Machine-learning estimates, not calculations

[ML-predicted r2SCAN+rVV10] rhombohedral ZnPdF₆(0001) deposited on orthorhombic RuGa₂(001): ideal work of separation = 3.05 J m-2
[ML-predicted r2SCAN+rVV10] hexagonal Hf(101̄0) deposited on monoclinic Nb₂Se₃(101̄): ideal work of separation = 2.27 J m-2
[ML-predicted r2SCAN+rVV10] Fm-3m Au(100) on Pnma ThS2(100) (remark: this method failed a lab check: work of separation): ideal work of separation = 0.89 J m-2
[ML-predicted r2SCAN+rVV10] cubic ZrN(100) deposited on TaN(112̄0) [P6̄m2]: ideal work of separation = 2.5 J m-2
[ML-predicted r2SCAN+rVV10] Fm-3m Pd(111) on Cmcm Ca3VN3(010) (remark: this method failed a lab check: work of separation): ideal work of separation = 1.95 J m-2
[ML-predicted r2SCAN+rVV10] CoSi₂(111)–Fe(110) interface (remark: this method has passed no lab check, and failed one on pairs that react): ideal work of separation = 3.84 J m-2
[ML-predicted r2SCAN+rVV10] B1 HoAs(100) deposited on hexagonal BeO(112̄0) (remark: this method failed a lab check: work of separation): ideal work of separation = 0.61 J m-2
[ML-predicted r2SCAN+rVV10] P63/mmc Hf(10-11) on Cmcm BaPd(010): ideal work of separation = 1.91 J m-2
[ML-predicted r2SCAN+rVV10] hexagonal Co(0001) deposited on trigonal SrMg₂As₂(0001) (remark: this method failed a lab check: work of separation): ideal work of separation = 1.39 J m-2
[ML-predicted r2SCAN+rVV10] Fm-3m Cu(111) on P6/mmm LaCu2(0001): ideal work of separation = 3.08 J m-2
[ML-predicted r2SCAN+rVV10] MAX-phase Ti₂GaN(0001) deposited on fcc Cu(110): ideal work of separation = 4.19 J m-2
[ML-predicted r2SCAN+rVV10] cubic YMg(110) deposited on TiO₂(101) [I4₁/amd] (remark: this method failed a lab check: work of separation): ideal work of separation = 2.28 J m-2
[ML-predicted r2SCAN+rVV10] Fm-3m Au(111) on R-3 CrBr3(0001) (remark: this method failed a lab check: work of separation): ideal work of separation = 0.42 J m-2
[ML-predicted r2SCAN+rVV10] antifluorite K₂S(110) deposited on orthorhombic Rh₂O₃(001): ideal work of separation = 1.6 J m-2
[ML-predicted r2SCAN+rVV10] Y₂Si₂O₇(111)–La(111) interface (remark: this method failed a lab check: a work of adhesion's change between two substrates): ideal work of separation = 1.27 J m-2
[ML-predicted r2SCAN+rVV10] tetragonal Y₂BiO₂(103) deposited on tetragonal WSi₂(001): ideal work of separation = 1.68 J m-2